Rough figures, taken from calculations and perturbed at random

1. alpha-quartz GeO₂ (space group P3₁21), defect pair of Si on the Ge site and Si on the Ge site (SiGe–SiGe): approximate HSE06 association energy for neutral pair from neutral constituents (isolated defects minus complex) -0.51 eV
2. antiferrodistortive SrTiO₃, strontium divacancy (VSr–VSr): approximate HSE06 (remark: sensitive to the host's soft mode; the perfect host can distort, which the reference lacks; the host may rearrange around v_Sr–v_Sr(-1); the host may rearrange around v_Sr(0)) association energy for V_Sr⁻¹ + V_Sr⁰ → (V_Sr-V_Sr)⁻¹ (isolated defects minus complex) 0.22 eV
3. 4H-SiC, defect pair of Mg on the Si site and B on the C site (MgSi–BC): approximate HSE06 (remark: B_C–Mg_Si can rearrange into a lower defect) association energy for neutral pair from neutral constituents (isolated defects minus complex) 1.81 eV
4. GaN, defect pair of Fe on the Ga site and Be on the Ga site (FeGa–BeGa): approximate HSE06 trap level Et − Ev (-2/-1) 3.7 eV
5. m-HfO₂, defect pair of the Li interstitial and Ti on the Hf site (Liᵢ–Ti_Hf): approximate HSE06 trap level Et − Ev (0/+1) 3.2 eV
6. monoclinic ZrO₂ (space group P2₁/c), Mn diffusing interstitially, monoclinic, +3 charge state, unpaired electrons: 4: approximate r2SCAN Em along [1 0 1] 2.94 eV
7. GaAs, defect pair of the H interstitial and Ga on the As site (Hᵢ–Ga_As): approximate HSE06 association energy for Ga_As⁻² + Hᵢ⁺¹ → (Ga_As-Hᵢ)⁻¹ (isolated defects minus complex) 1.9 eV
8. ZnSe, defect pair of Li on the Zn site and Al on the Zn site (LiZn–AlZn): approximate HSE06 association energy for neutral pair from neutral constituents (isolated defects minus complex) 2.71 eV
9. theta-Al₂O₃, defect pair of Hf on the Al site and Hf on the Al site (HfAl–HfAl): approximate HSE06 trap level Et − Ev (0/+1) 4.75 eV
10. α-quartz SiO2 (space group P3221), B on Si's site next to C on O's site: approximate HSE06 association energy for B_Si⁻¹ + C_O⁰ → (B_Si-C_O)⁻¹ (isolated defects minus complex) 0.6 eV
11. HfZrO4 (space group Pc), F on O's site next to Ga on Hf's site, an ordered alloy: approximate HSE06 (remark: the host may rearrange around F_O–Ga_Hf(-2)) trap level Et − Ev (-2/0) 4.9 eV
12. La2O3 (space group P-3m1), Mn migration by the interstitial mechanism, hexagonal, charge +3, unpaired electrons: 4: approximate r2SCAN (remark: The lowest form's or the saddle's largest moves, in the smaller cell and then in HSE06, add up to over 0.8 Å, so HSE06's value is less sure) migration energy for two-dimensional diffusion in the (0 0 1) plane 1.21 eV